Estimates from a network trained on simulations for materials that may not exist.

* Sn (101)/ML HfS2: ML-r2SCAN+rVV10 with HSE06 band edges (remark: this method failed a lab check) Schottky barrier Φ_n 0.28 eV
* Tl (10-10)/ML BiOCl: ML-r2SCAN+rVV10 with HSE06 band edges (remark: this method failed a lab check) Schottky barrier Φ_n -0.38 eV
* NiTe2/ML MoSSe (S side down): ML-r2SCAN+rVV10 with HSE06 band edges (remark: this method failed a lab check) Schottky barrier Φ_n 0.40 eV
* Nb2CS2/ML h-BN: ML-r2SCAN+rVV10 with HSE06 band edges (remark: this method failed a lab check) Schottky barrier Φ_n 3.98 eV
* Al (110)/ML WSSe (S side down): ML-r2SCAN+rVV10 with HSE06 band edges (remark: this method failed a lab check) Schottky barrier Φ_n 0.31 eV
* monolayer arsenene on CoSi2(111): ML-r2SCAN+rVV10 with HSE06 band edges (remark: this method failed a lab check) Schottky barrier Φ_n 0.83 eV
* TiN (110)/ML PdS2: ML-r2SCAN+rVV10 with HSE06 band edges (remark: this method failed a lab check) Schottky barrier Φ_n 0.86 eV
* Zn (10-10)/ML ZrNCl: ML-r2SCAN+rVV10 with HSE06 band edges (remark: this method failed a lab check) Schottky barrier Φ_n 0.21 eV
* Bi (01-12)/ML WS2: ML-r2SCAN+rVV10 with HSE06 band edges (remark: this method failed a lab check) Schottky barrier Φ_n 0.52 eV
* monolayer Bi2Se3 on CoSi2(110): ML-r2SCAN+rVV10 with HSE06 band edges (remark: this method failed a lab check) Schottky barrier Φ_n -0.61 eV
* monolayer Bi2Te3 on TiC(100): ML-r2SCAN+rVV10 with HSE06 band edges (remark: this method failed a lab check) Schottky barrier Φ_n -0.48 eV
* monolayer PbI2 on Zn(10-10): ML-r2SCAN+rVV10 with HSE06 band edges (remark: this method failed a lab check) Schottky barrier Φ_n 0.01 eV
* Ir (111)/ML α-In2Se3 (tetrahedral In down): ML-r2SCAN+rVV10 with HSE06 band edges (remark: this method failed a lab check) Schottky barrier Φ_n 0.58 eV
* Nb (110)/ML PtS2: ML-r2SCAN+rVV10 with HSE06 band edges (remark: this method failed a lab check) Schottky barrier Φ_n 1.89 eV
* W (111)/ML InSe: ML-r2SCAN+rVV10 with HSE06 band edges (remark: this method failed a lab check) Schottky barrier Φ_n 1.03 eV
* ZrSiS/ML WSe2: ML-r2SCAN+rVV10 with HSE06 band edges (remark: this method failed a lab check) Schottky barrier Φ_n 1.35 eV
* monolayer WSSe (S side down) on Nb2CS2: ML-r2SCAN+rVV10 with HSE06 band edges (remark: this method failed a lab check) Schottky barrier Φ_n 1.51 eV
* NbSe2/ML ZrS2: ML-r2SCAN+rVV10 with HSE06 band edges (remark: this method failed a lab check) Schottky barrier Φ_n 0.69 eV
* AuAl2 (111)/ML PtSe2: ML-r2SCAN+rVV10 with HSE06 band edges (remark: this method failed a lab check) Schottky barrier Φ_n 0.88 eV
* Sn (100)/ML α-In2Se3 (octahedral In down): ML-r2SCAN+rVV10 with HSE06 band edges (remark: this method failed a lab check) Schottky barrier Φ_n -0.46 eV
* Cr (110)/ML GeSe: ML-r2SCAN+rVV10 with HSE06 band edges (remark: this method failed a lab check) Schottky barrier Φ_n 1.04 eV
* CuZn (110)/ML MoTe2: ML-r2SCAN+rVV10 with HSE06 band edges (remark: this method failed a lab check) Schottky barrier Φ_n 0.49 eV
* AuIn2 (111)/ML SnS: ML-r2SCAN+rVV10 with HSE06 band edges (remark: this method failed a lab check) Schottky barrier Φ_n 0.83 eV
* Sb (0001)/ML MoSSe (S side down): ML-r2SCAN+rVV10 with HSE06 band edges (remark: this method failed a lab check) Schottky barrier Φ_n 0.13 eV
* Hf (0001)/ML GaS: ML-r2SCAN+rVV10 with HSE06 band edges (remark: this method failed a lab check) Schottky barrier Φ_n 1.67 eV
* Nb (110)/ML PdS2: ML-r2SCAN+rVV10 with HSE06 band edges (remark: this method failed a lab check) Schottky barrier Φ_n 1.27 eV
* monolayer WSi2N4 on TaC(100): ML-r2SCAN+rVV10 with HSE06 band edges (remark: this method failed a lab check) Schottky barrier Φ_n 0.39 eV
* NiSi2 (110)/ML α-In2Se3 (tetrahedral In down): ML-r2SCAN+rVV10 with HSE06 band edges (remark: this method failed a lab check) Schottky barrier Φ_n 0.57 eV
* monolayer α-In2Se3 (octahedral In down) on TiN(110): ML-r2SCAN+rVV10 with HSE06 band edges (remark: this method failed a lab check) Schottky barrier Φ_n -0.15 eV
* monolayer GeS on TiSe2: ML-r2SCAN+rVV10 with HSE06 band edges (remark: this method failed a lab check) Schottky barrier Φ_n 2.06 eV